Estimates for ideal, clean interfaces

film of Co2MnGa(100) on Sb2S3(100) by ML-r²SCAN+rVV10 (remark: this method failed a lab check: work of separation) -> work of separation 2.04 J/m²
film of NbSe2(0001) on CuS2(100) by ML-r²SCAN+rVV10 -> work of separation 0.33 J/m²
film of ScAl3(100) on PtSb(10-10) by ML-r²SCAN+rVV10 -> work of separation 1.62 J/m²
film of Ni3N(11-21) on Tc(0001) by ML-r²SCAN+rVV10 -> work of separation 4.64 J/m²
film of Zr2Se(010) on Sb2Te3(0001) by ML-r²SCAN+rVV10 (remark: this method failed a lab check: work of separation) -> work of separation 1.86 J/m²
P63/mmc Cr2AlC(0001) on P42/mnm MoO2(101) by ML-r²SCAN+rVV10 -> work of separation 3.58 J/m²
Cmcm Pd3S(001) on C2/m HgCdO2(11-1) by ML-r²SCAN+rVV10 (remark: this method failed a lab check: work of separation) -> work of separation 1.4 J/m²
Fm-3m AgCl(100) on R-3 SbI3(0001) by ML-r²SCAN+rVV10 -> work of separation 0.37 J/m²